Machine-learning estimates, not calculations

Calculations on orthorhombic SrCO3(101) on triclinic HfZrO4(001) [baddeleyite (001)] with ML-r2SCAN+rVV10 yield a work of separation of 1.04 J/m².
With ML-r2SCAN+rVV10, we obtain for tetragonal Sn(100) on rhombohedral InF3(0001) (remark: this method failed a lab check: work of separation) a work of separation of 0.53 J/m².
With ML-r2SCAN+rVV10, we obtain for L12 Ni3Si(100) on hexagonal Pd2Ge(10-10) a work of separation of 4.07 J/m².
Calculations on a film of Fe(110) on SrSnO3(001) with ML-r2SCAN+rVV10 (remark: this method failed a lab check: a work of adhesion's change between two substrates) yield a work of separation of 2.5 J/m².
With ML-r2SCAN+rVV10, we obtain for orthorhombic LaRh(010) on L-Mg2NF(001) (remark: this method failed a lab check: work of separation) a work of separation of 1.38 J/m².
Calculations on cubic ScSb(100) on tetragonal BaCu2O2(112) with ML-r2SCAN+rVV10 (remark: this method failed a lab check: work of separation) yield a work of separation of 1.5 J/m².
With ML-r2SCAN+rVV10, we obtain for Fm-3m NdSb(100) on Pm-3m YbIn(111) a work of separation of 1.29 J/m².
With ML-r2SCAN+rVV10, we obtain for pyrite-type PdAs2(100) on cubic YZn(110) a work of separation of 2.57 J/m².
With ML-r2SCAN+rVV10, we obtain for face-centered cubic Al(110) on cubic KBr(100) (remark: this method failed a lab check: work of separation) a work of separation of 0.24 J/m².
Calculations on tetragonal Ti5Te4(110) on hexagonal MgTe(10-10) with ML-r2SCAN+rVV10 (remark: this method failed a lab check: work of separation) yield a work of separation of 0.3 J/m².
Calculations on NiAl(110) on CaWO4(112) (scheelite structure) with ML-r2SCAN+rVV10 (remark: this method failed a lab check: a work of adhesion's change between two substrates) yield a work of separation of 0.65 J/m².
Calculations on orthorhombic IrSi(010) on monoclinic Nb6C5(11-1) with ML-r2SCAN+rVV10 yield a work of separation of 3.46 J/m².
Calculations on a film of CuZn(110) on Ti5Si3(10−10) with ML-r2SCAN+rVV10 (remark: this method has passed no lab check, and failed one on pairs that react) yield a work of separation of 3.48 J/m².
Calculations on rhombohedral NdAlO3(10-11) on zinc-blende BN(111)A with ML-r2SCAN+rVV10 yield a work of separation of 2.6 J/m².
Calculations on hexagonal V2AlC(0001) on tetragonal LiOH(001) with ML-r2SCAN+rVV10 (remark: this method failed a lab check: work of separation) yield a work of separation of 0.6 J/m².
Calculations on cubic LaPt2(111) on cubic ScPd3(100) with ML-r2SCAN+rVV10 yield a work of separation of 3.14 J/m².
With ML-r2SCAN+rVV10, we obtain for trigonal Ti3O(10-11) on orthorhombic NiSi(001) a work of separation of 4.27 J/m².
With ML-r2SCAN+rVV10, we obtain for fcc Cu(111) on rhombohedral La2GeI2(0001) (remark: this method failed a lab check: work of separation) a work of separation of 0.51 J/m².
Calculations on Sn(100) on TiSi2(111) (C49 structure) with ML-r2SCAN+rVV10 (remark: this method has passed no lab check, and failed one on pairs that react) yield a work of separation of 1.23 J/m².
With ML-r2SCAN+rVV10, we obtain for 3C-Ag(100) on cubic YZn(100) a work of separation of 2.36 J/m².
With ML-r2SCAN+rVV10, we obtain for rhombohedral ZnSnF6(01-12) on rhombohedral B6As(10-11) a work of separation of 1.72 J/m².
With ML-r2SCAN+rVV10, we obtain for Pm-3m HoHg(110) on Fm-3m HfO2(111) (remark: this method failed a lab check: work of separation) a work of separation of 1.53 J/m².
Calculations on Fm-3m TbAs(100) on P6/mmm BaAg5(0001) with ML-r2SCAN+rVV10 yield a work of separation of 1.39 J/m².
With ML-r2SCAN+rVV10, we obtain for orthorhombic AlGaN2(010) [wurtzite (10-10)] on monoclinic Ba2TiO4(010) a work of separation of 1.12 J/m².
With ML-r2SCAN+rVV10, we obtain for skutterudite IrAs3(110) on orthorhombic Sc2Te3(001) a work of separation of 1.28 J/m².
Calculations on tetragonal InBi(102) on orthorhombic Fe3Al2Si4(010) with ML-r2SCAN+rVV10 yield a work of separation of 1.67 J/m².
Calculations on Fm-3m Pt(110) on R-3m RbTmS2(10-14) with ML-r2SCAN+rVV10 (remark: this method failed a lab check: work of separation) yield a work of separation of 1.73 J/m².
With ML-r2SCAN+rVV10, we obtain for cubic LuRh2(100) on tetragonal Cr5B3(001) a work of separation of 4.66 J/m².
With ML-r2SCAN+rVV10, we obtain for Im-3m K(110) on P63mc InN(10-10) (remark: this method failed a lab check: work of separation) a work of separation of 1.08 J/m².
Calculations on tetragonal V3B2(110) on cubic VH2(111) with ML-r2SCAN+rVV10 yield a work of separation of 4.24 J/m².
Calculations on Fm-3m LuS(100) on Fm-3m PbTe(100) with ML-r2SCAN+rVV10 (remark: this method failed a lab check: work of separation) yield a work of separation of 0.98 J/m².
Calculations on a film of Pt(111) on RuO2(101) with ML-r2SCAN+rVV10 (remark: this method has passed no lab check, and failed one on pairs that react) yield a work of separation of 1.89 J/m².